These calculated values have been blurred a little, so none is exact

| crystal | case | method | remark | result |
|---|---|---|---|---|
| monoclinic HfO2 | N atom at an interstitial site beside Ti at a Hf site | approximate HSE06 | Ti_Hf–N_i(-3) can rearrange into a lower defect; Ti_Hf–N_i can rearrange into a lower defect; N_i(-3) can rearrange into a lower defect; the host may rearrange around N_i(-3); N_i can rearrange into a lower defect | binding energy associated with Ti_Hf(0) + N_i(-3) → Ti_Hf–N_i(-3) 1.03 eV |
| SiGe, ordered as zinc blende (the real alloy is random) | first-neighbour pair formed by B at a site normally held by Ge and substitutional P on the Ge site | approximate HSE06 | - | complex binding energy with E_F at the valence band's top 0.49 eV |